According to ML-r2SCAN, Hf2 In14 Mn1 Rh3 Zn12 (P-3m1) has a G of 35.5 GPa.
At the ML-HSE06+D3 level, Rb2 Se1 (P6_3/mmc) shows an estimated bandgap energy of 2.58 eV.
According to ML-r2SCAN, CuMgAs2O7 (P-1) has a hole effective mass m_p* of 14.3 m_0.
At the ML-r2SCAN level, B1 C1 Fe1 Nb1 (Cmcm) shows a G of 164 GPa.
At the ML-r2SCAN level, Ca1 Cu2 Ni1 (R-3m) shows a formation energy from the elements of -0.09 eV atom⁻¹.
At the ML-HSE06 level, the (10-2) face of Ac1 Br4 H2 Nd1 O2 (P1) (from the bulk band edges) (remark: 4f levels left out) shows an ionization potential (IP) of 7.36 eV.
At the ML-r²SCAN+rVV10 level, amorphous Sr71B29 oxynitride with 65% N (remark: a learned potential made the glass) shows an E of 44.3 GPa.
At the ML-DD-RSH-CAM level, yttrium replacing cadmium in Cd1 Te1 (P6_3mc) (remark: further charges may be stable) shows a (1+/0) charge transition level above the VBM of 2.01 eV.
According to ML-r2SCAN, PtAg2Au6 (C2/m) has a plasma energy of 6.82 eV.
According to ML-r²SCAN+rVV10, the interface between Nb(110) and B-terminated aluminium diboride-structured ScB2(0001) (remark: this method failed a lab check) has an interface separation energy of 6.56 J m-2.
According to ML-r²SCAN with HSE06's shift, amorphous B53Al29Si18 oxide (remark: a learned potential made the glass; this method failed a lab check) has an estimated optical gap E_opt from Tauc extrapolation of 7.17 eV.
At the ML-r²SCAN+U+rVV10 level, As1 La1 Se3 (R-3) shows a formation energy from the elements of -1.08 eV atom⁻¹.